Note: every value here is a machine-learned estimate of the named method's result; none was calculated or measured. Some random noise has been added.

The ML-r2SCAN+rVV10 data give the relaxed adhesion energy (work per area to split the interface, minimized over which surface keeps the impurity) for Sc2O3 (110) (bixbyite type) coated with Ca (111), with B at a dose of 1.2e15 cm^-2 at the boundary (remark: this method failed a lab check: a work of adhesion's change between two substrates) as about 1.3 J/m².
Going by ML-HSE, the interstitial detachment energy (cost of moving the added interstitial far from the cluster, all species neutral) for an interstitial Sc atom trapped by a dopant-vacancy complex of composition N4V in silicon (Si) should be 1.8 eV.
[ML-HSE] The binding energy (positive if they attract) (between neutral defects) for Bi on Hf's site next to Se on O's site in HfZrO4 (Pc, an ordered alloy) is about -0.3 eV.
We report the ML-HSE binding energy (positive if they attract) (between neutral defects) for vanadium at a substitutional site adjacent to indium at a substitutional site in Ge as 0.7 eV.
Our ML-HSE estimate of the binding energy (positive if they attract) (between neutral defects) for a H–Pt defect pair (H_i–Pt_i) in BN (F-43m) is 3.5 eV.
The cumulative binding energy that ML-HSE assigns to a complex of one vacancy and two Ga and two Si on adjoining lattice sites in diamond-cubic germanium (remark: all defects neutral) is 1.06 eV.
With ML-r²SCAN, the relaxed work of separation (impurity left on the energetically preferred surface) for Ni (111)/RuO2 (100) (rutile type) with Cl at a dose of 5.4e14 cm^-2 between film and substrate (remark: not checked against measurements) is 0.6 J/m².
The table lists the ML-r²SCAN segregation energy per dopant atom for interstitial N at the interface of Ge (110) with an overlayer of Re (hcp) (remark: an idealized interface) as about -2.5 eV.
ML-r²SCAN segregation energy for the ScAs (rock salt)/Si (100) interface with one Sc atom in an interstitial position (remark: an idealized interface): about -1.9 eV.
Question: For the C–Cl complex (C<sub>O</sub>–Cl<sub>i</sub>) in monoclinic Ga<sub>2</sub>O<sub>3</sub>, what is the binding energy (positive if they attract) (between neutral defects) in ML-HSE? Answer: 1.0 eV.
In the case of an extra H atom between lattice sites where Yb (fcc) meets Si (110) (remark: an idealized interface), the energy of segregation (dopant at the optimal interface site minus dopant in the semiconductor) from ML-r²SCAN is -2.11 eV.
The predicted trap binding energy (last interstitial only, all species neutral, positive if trapped) for an interstitial B atom held at the vacancy-centred Bi4V cluster in diamond cubic silicon, using ML-HSE, is 2.3 eV.
Turning to a film of RuAl (110) on Mo2C (111) (ζ-Fe2N type) with F at 7.5 atoms per nm² at the interface (remark: not checked against measurements), the ML-r²SCAN relaxed work of separation amounts to 1.04 J/m².
The ML-r²SCAN prediction for the best-site segregation energy of substitutional N at the boundary between Si (100) and a film of HfN (rock salt) (remark: an idealized interface) is about -1.9 eV.
Q: What is the ML-r²SCAN segregation energy (dopant energy at the best interface site minus that inside the semiconductor) for substitutional P on the Si site at the Ni3Ge (Cu3Au type)/Si (100) interface (remark: an idealized interface)? A: about -0.9 eV.
We consider the YGa6/Si (111) interface with the Sn_Si substitutional defect (remark: an idealized interface), for which the ML-r²SCAN segregation energy (dopant energy at the best interface site minus that inside the semiconductor) is about -0.5 eV.
For Pd in an interstitial position paired with a Si-for-O substitution in α-quartz GeO2 (P3121, trigonal), the ML-HSE binding energy E_b (neutral defects, positive means attraction) is 4.08 eV.
The predicted dopant segregation energy for Zn at an interstitial site at the interface between Hf5Ge3 (Mn5Si3 type) and Si (100) (remark: an idealized interface), using ML-r²SCAN, is -2.4 eV.
